Machine-learning estimates, not calculations

{"compound": "m-HfO2", "system": "S on O's site next to interstitial Cr", "method": "ML-predicted HSE06", "reaction energy gain for S_O(0) + Cr_i(+2) → S_O–Cr_i(+2) [eV]": 0.59}
{"compound": "4H-SiC", "system": "complex of the O-on-Si substitution and the Sc-on-Si substitution at nearest-neighbour separation", "method": "ML-HSE06", "remark": "shallow levels aren't counted", "thermodynamic charge transition level (0/-1) from the valence band [eV]": 1.66}